Surrogate-model predictions

ML-HSE06 run on crystalline InGaZnO4, with Ga and Zn ordered in rows, Re on Zn's site next to Zr on In's site finished: binding energy, neutral complex from neutral partners = -0.15 eV
ML-estimated HSE06 hybrid DFT run on wurtzite ZnO [P63mc], Sc on Zn's site next to interstitial vanadium (V, which isn't a vacancy) (remark: shallow levels aren't counted) finished: transition level above valence band (+2/+1) = 2.38 eV
surrogate HSE06 run on tetragonal SrTiO3, Al-on-Ti substitution in the first coordination shell of a single Si atom replacing Sr finished: charge-conserving binding energy for Al_Ti(-1) + Si_Sr(+2) → Al_Ti–Si_Sr(+1) = 0.18 eV
ML-estimated HSE06 run on bulk 2H-WSe2, interstitial chlorine next to an extra, interstitial nickel atom (remark: shallow levels aren't counted) finished: thermodynamic charge transition level (+1/0) from the valence band = 0.94 eV
estimated HSE06 run on monoclinic ZrO2, Mg substituting for Zr paired with Ca on the Zr sublattice at nearest-neighbour distance finished: binding energy (positive if they attract) (Fermi level at the host's own trapped hole's level) = 0.42 eV
surrogate r2SCAN run on SiO2 [P3221], H(i)(+1), α-quartz finished: kinetic barrier to long-range diffusion = 0.41 eV
ML-estimated HSE06 run on argutite (GeO2), interstitial F atom directly beside a single Mg atom replacing Ge finished: binding energy (positive if they attract) (Mg_Ge(0) + F_i(+1) → Mg_Ge–F_i(+1)) = 1.5 eV
ML-predicted HSE06 run on zinc-blende ZnTe, nearest-neighbor pair of N on the Te site and As on the Te site (remark: shallow levels aren't counted) finished: energy of the 0/-2 transition above the valence band top = 0.47 eV
surrogate HSE06 run on monoclinic HfO2, one Fe atom in an interstitial position and one Na atom in an interstitial position on neighbouring sites finished: charge-conserving binding energy for Fe_i(+2) + Na_i(+1) → Fe_i–Na_i(+3) = -0.24 eV
surrogate HSE06 run on zircon-type HfSiO4, Y substituting for Si next to Zr substituting for Si (remark: shallow levels aren't counted) finished: E(+2/+1) − E_VBM = 0.18 eV
surrogate HSE06 run on HfZrO4 [Pc], W replacing a Hf atom paired with the Zr vacancy, an ordered alloy finished: binding energy of the pair in charge state -4 = 0.22 eV
estimated r2SCAN run on Ge [Fd-3m], Cr in interstitial configuration with charge 0, diamond-cubic finished: migration barrier = 0.51 eV
ML-estimated HSE06 run on α-Al2O3 [R-3c], Ta_Al substitutional defect with a single C atom replacing O as its nearest neighbour (remark: shallow levels aren't counted) finished: +5/+4 level, VBM-referenced = 1.36 eV
estimated HSE06 run on zinc-blende SiGe, nearest-neighbor pair of a Sb_Si substitution and a Bi_Si substitution, an ordered alloy finished: binding energy of the 0 complex = 0.21 eV
ML-HSE06 run on zinc-blende ZnS, hafnium replacing a zinc atom paired with a chlorine interstitial (remark: shallow levels aren't counted) finished: +1/0 level below the conduction band minimum = 0.52 eV
surrogate HSE06 run on 4H-SiC [P63mc], Cd_C-Ga_Si pair (remark: shallow levels aren't counted) finished: transition level below conduction band (0/-1) = 1.71 eV